# Values estimated by a neural network for possibly hypothetical materials (not first-principles results)

formula; symmetry; case; method; remark; result
Ir3Sc on amorphous HfO2 with 7 O/nm² between them; -; -; ML-r2SCAN; "a learned potential made the glass; this method failed a lab check"; effective work function 4.85 eV
SrSi4O9; Ama2, orthorhombic; -; ML-r2SCAN; -; shear modulus μ 54 GPa
potassium strontium bromide (K6SrBr8); Fm-3m, cubic; -; ML-r2SCAN+rVV10; -; electron band mass 0.40 m_e
Li4Si2S6; P-3m1; Li vacancy; ML-r2SCAN with HSE06 band edges; further charges may be stable; (−1/0) CTL above the VBM 0.41 eV
Ti2Ga/AlGaSb2(110); -; -; ML-r2SCAN; -; areal energy density of the interface 0.78 J/m2
Sc4In3CoSnPd8; P4/mmm, tetragonal; -; ML-r2SCAN; -; incompressibility 131 GPa
Na2CuV2O4F6·2H2O; P2_1/c, monoclinic; -; ML-r2SCAN+U; -; predicted energy gap 2.31 eV
MoSeS (molybdenum sulfide selenide); R3m, rhombohedral; H interstitial; ML-HSE06; further charges may be stable; (−1/0) CTL above the VBM 1.24 eV
Bi2Te3(0001) [R-3m]/CuGaS2(110) [I-42d] heterojunction, lattice match 2; -; -; ML-r2SCAN+rVV10 with HSE06 band edges; -; valence band lineup (Bi2Te3 measured from CuGaS2) 0.08 eV
thallium europium molybdenum oxide (TlEuMo2O8); P-1, triclinic; temperature: 300 K; ML-r2SCAN; -; isotope-pure lattice thermal conductivity (LTC) 1.00 W/(m K)
amorphous Fe61Ti39; -; -; ML-r2SCAN; "a learned potential made the glass; the modulus is about 15% above a fully relaxed glass's"; E 117 GPa
barium scandium sulfide (BaSc2S4); Pnma, orthorhombic; interchange of one Ba atom and one Sc atom, charge: 0; ML-r2SCAN+rVV10; -; formation energy of a close antisite pair 3.22 eV
niobium nickel sulfide (Nb2NiS6); C2/m, monoclinic; -; ML-r2SCAN+rVV10; -; incompressibility 45.5 GPa
CsErSn2C4O14; P31; -; ML-r2SCAN; -; heat of formation -1.98 eV atom⁻¹
bixbyite-structured In2O3(110)/Na(110) interface; -; -; ML-r2SCAN+rVV10; this method failed a lab check; ideal work of separation 1.56 J/m2
amorphous Si0.89W0.11O0.207N1.269; -; -; ML-r2SCAN+rVV10; a learned potential made the glass; E 219 GPa
TiC(100)–monolayer PtS2 interface; -; -; ML-r2SCAN+rVV10; -; rigid work of separation 0.69 J/m2
I4/mcm Nb5Ge3(101) on P63/mmc MnTe(10-12); -; -; ML-r2SCAN+rVV10 with HSE06 band edges; this method failed a lab check; ΦBn 0.60 eV
magnesium aluminum selenide (MgAl2Se4); Pm, monoclinic; missing Mg atom; ML-r2SCAN with HSE06 band edges; further charges may be stable; (0/+1) CTL above the VBM 0.32 eV
Sr3Ca4Al2Ru2W18O48; Cc; -; ML-r2SCAN; without LO-TO splitting; ω_max(Γ) 857 1/cm
amorphous Fe81W19; -; -; ML-r2SCAN; a learned potential made the glass; formation energy per atom 0.26 eV atom⁻¹
CoCrSeF5; P1, triclinic; -; ML-HSE06; -; high-frequency dielectric constant 3.28
TiN(100) [Fm-3m] on a VIr3(111) [Pm-3m] substrate; -; -; ML-r2SCAN+rVV10; this method failed a lab check; ideal work of separation 2.78 J/m2
V (vanadium); P6_3/mmc, hexagonal; single antimony impurity atom; ML-r2SCAN; -; solution energy E_sol (elemental solute reference) -0.78 eV